| Formula | Space group | System | Functional | Remark | Result |
|---|---|---|---|---|---|
| Y–Ge–N–H glass (5 at.% Y, 66 at.% Ge, 15 at.% N and 14 at.% H, 1.953 g/cm3) | - | - | ML-r²SCAN+rVV10 | a learned potential made the glass | Young's modulus 76 GPa |
| Ga–Si–Se glass (6 at.% Ga, 21 at.% Si and 73 at.% Se) | - | - | ML-r²SCAN+D3 | a learned potential made the glass | formation energy -0.3 eV/atom |
| Ga2O3(100) (β-gallia type)/Sn(100) interface | - | - | ML-r²SCAN+rVV10 with HSE06 band edges | - | electron barrier 0.5 eV |
| F7 Hf1 P2 Pr3 | P63/mmc | - | ML-HSE06 | 4f levels left out | estimated band gap 1.1 eV |
| BeCdSi2Ag4Te8 | I-4 | Ag vacancy | ML-DD-RSH-CAM | further charges may be stable | transition level above valence band (0/-1) 0.0 eV |
| Al2 Ca1 Ge1 O6 | P21/c | - | ML-r2SCAN | - | bulk modulus 148 GPa |
| orthorhombic Cu2GeTe3(010) on tetragonal NdOBr(001) | - | - | ML-r²SCAN+rVV10 with HSE06 band edges | this method failed a lab check; 4f levels left out | electron barrier 2.5 eV |
| Al1 Ce2 Hf1 Pt2(001) surface | Pnma | - | ML-r2SCAN | - | work function 2.8 eV |
| B12 C2 Li1 | Imma | temperature: 300 | ML-r2SCAN | - | mean lattice thermal conductivity with one isotope of each element at 300 K by the Boltzmann equation in r2SCAN 26 W/(m K) |
| Mg14 Ti1 Zn1 | P-6m2 | - | ML-r2SCAN | - | plasma frequency 3.9 eV |
| Ca1 S3 | P21212 | - | ML-HSE06 | - | electronic permittivity 5.6 |
| Bi1 Ge1 P3 Ti7 | Pm | - | ML-r2SCAN | - | energy of formation -1.0 eV/atom |
| Sr2CaHf3O9 | Pm-3m | (100) surface | ML-r2SCAN | - | ionization energy 4.8 eV |
| monolayer GeSe on Bi(0001) | - | - | ML-r²SCAN+rVV10 with HSE06 band edges | this method failed a lab check | electron barrier 1.0 eV |
| Ge7 Mn4 Pd42 Sc16 Si5 | P1 | - | ML-r²SCAN+rVV10 | - | bulk modulus 151 GPa |
| As3 Li5 Zr1(001) surface | P21/c | - | ML-r2SCAN | - | surface energy 0.5 J/m2 |
| InPO4 | Cmcm | Mn on In's site, in the growth that favours it most | ML-r²SCAN with HSE06 band edges | further charges may be stable | formation energy with Fermi level in mid gap 0.3 eV |
| Ac1 Cr1 O3 | Pm-3m | oxygen vacancy diffusion, ion charge: 3, path: the easiest | ML-HSE06 on a learned potential's paths | - | migration barrier 0.7 eV |
| Au2 Pt8 Sr5 | P21 | - | ML-HSE06 | - | estimated band gap 0.0 eV |
| Si1 Ti3 | Pmmm | paired Si-on-Ti and Ti-on-Si antisites, charge: 0 | ML-r2SCAN | - | energy to exchange two nearby atoms 1.6 eV |
| Be1 P4 Si2 Zn1 | I-4 | palladium in an interstitial position | an ML model of the study of a defect (r²SCAN, against HSE06's band edges) | further charges may be stable | defect's formation energy in mid-gap, under the growth that favours it 2.0 eV |
| amorphous Ta76Pb18Bi6 oxide | - | - | ML-r²SCAN+rVV10 | a learned potential made the glass | formation energy -2.8 eV/atom |
| Rb3PuF7 | Cm | - | ML-r2SCAN | - | mean electron mass 41 m_e |
| Ga1 Rh5 Sc4 Ti2 | C2/m | - | ML-r2SCAN | - | energy of formation -0.9 eV/atom |